Cu1 Fe1 O8 P2 (space group P1, no. 1) | ML-r2SCAN+U | plasma frequency: 0.56 eV
R-3m Y2C(0001) on I41/amd BaCu2O2(001) | ML-r2SCAN+rVV10 (remark: this method failed a lab check) | work of separation: 2.51 J/m²
Ba3Ga2O6 (space group I4/mmm), (001) surface | ML-r2SCAN+rVV10 | ionization energy: 3.72 eV
Bi1 Fe1 O15 Pb4 Ti4 (space group P21/c, no. 14) | ML-r2SCAN+U | predicted band gap: 2.12 eV
Cmce CoGe2(110) on C2/c Bi2Se3O10(11-1) | ML-r2SCAN+rVV10 with HSE06 band edges (remark: this method failed a lab check) | electron barrier: 1.47 eV
In1 Lu6 Mg7 (space group R-3, no. 148) | ML-r²SCAN | predicted band gap: 0.00 eV
Ba3VC3 (space group Cmcm) | ML-r²SCAN | formation energy: -0.05 eV per atom
Sr2Ge(001) [Pnma] on top of K3As(0001) [P63/mmc] | ML-r2SCAN+rVV10 with HSE06 band edges | valence offset (film less substrate): 0.84 eV
O5 Sn1 Zn3 (space group Pmma, no. 51), neutral vacancy on the Sn sublattice, Sn-rich | ML-r²SCAN | formation energy: 9.31 eV
As3 Hf5 Tl2 (space group R-3m, no. 166) | ML-r²SCAN | predicted band gap: 0.00 eV
KTl5S8 (space group C2/m), temperature: 300 | ML-r²SCAN | mean lattice thermal conductivity with one isotope of each element at 300 K by the Boltzmann equation in r2SCAN: 0.40 W/(m K)
monolayer WSe2 on TaC(100) | ML-r2SCAN+rVV10 with HSE06 band edges (remark: this method failed a lab check) | electron barrier: 0.33 eV
amorphous Sr37B32Se16Zr15 oxide | ML-r2SCAN+rVV10 (remark: a learned potential made the glass) | formation energy: -2.84 eV/atom
Pd(001)–ThO2(111) interface | ML-r2SCAN+rVV10 with HSE06 band edges | electron barrier: 3.06 eV
non-crystalline Ge–Si–Se (24 at.% Ge, 20 at.% Si and 56 at.% Se) | ML-r2SCAN+D3 (remark: a learned potential made the glass) | predicted gap without tail states: 1.82 eV
Ba16 Pd1 Sn7 Zn21 (space group Imm2, no. 44) | ML-r²SCAN | bulk modulus: 32.6 GPa